Rough figures, taken from calculations and perturbed at random.

At the approximate hybrid DFT (HSE06) level, the pair binding energy (EF at midgap, positive means attraction) for a Hf-on-Ga substitution paired with an In-on-Ga substitution in monoclinic Ga2O3 is about 0.01 eV.
The approximate hybrid DFT (HSE06) pair binding energy ((La(Al)–Zr(Al))²⁻ formed from La(Al)⁰ + Zr(Al)⁻ + e⁻, positive means attraction) for a La-on-Al substitution paired with a Zr-on-Al substitution in α-Al2O3 (No. 167) (remark: some electrons of La_Al–Zr_Al(-2) may be the host's own) is 1.27 eV.
In approximate hybrid DFT (HSE06), the pair binding energy (Fermi level at the host's own trapped hole's level, positive means attraction) associated with a vacancy of Ga next to a vacancy of O in beta-Ga2O3 (C2/m) (remark: a lower state of v_Ga–v_O(+2) may be missing; v_Ga–v_O can rearrange into a lower defect; v_Ga(+2) can rearrange into a lower defect; the host may rearrange around v_Ga(+2); v_Ga can rearrange into a lower defect) is about 0.71 eV.
In this work, the pair binding energy (EF at the CBM, positive means attraction) for a Sn-on-Hf substitution paired with interstitial Cu in monoclinic HfO2 (remark: some electrons of Sn_Hf–Cu_i(-3) may be the host's own; the host may rearrange around Sn_Hf–Cu_i(-3)) at the approximate hybrid DFT (HSE06) level is 0.37 eV.
If you need the pair binding energy (EF at the VBM, positive means attraction) for a Mg-on-Ga substitution paired with a Mg-on-Ga substitution in zinc-blende GaAs (No. 216), approximate hybrid DFT (HSE06) gives about -0.23 eV.
Result for Ca on Hf's site next to interstitial H in monoclinic HfO2 (P21/c), approximate hybrid DFT (HSE06) level, pair binding energy ((Ca(Hf)–H(i))³⁻ formed from Ca(Hf)²⁻ + H(i)⁻, positive means attraction): -0.28 eV.
Here the pair binding energy ((Sr(La)–H(i))⁰ formed from Sr(La)⁻ + H(i)⁺, positive means attraction) for a Sr-on-La substitution paired with interstitial H in hexagonal La2O3 is given by approximate PBE0 as -0.31 eV.
For the pair binding energy ((Al(Si)–O(i))⁻ formed from Al(Si)⁻ + O(i)⁰, positive means attraction) for Al on Si's site next to interstitial O in 4H-SiC (P63mc), the approximate DFT (r2SCAN) value is 0.6 eV.
The pair binding energy (Fermi level at the host's own trapped hole's level, positive means attraction) for a La vacancy paired with interstitial H in hexagonal La2O3 (remark: the host may rearrange around v_La–H_i(+1); the host may rearrange around v_La(0)), according to approximate hybrid DFT (HSE06), is 1.0 eV.
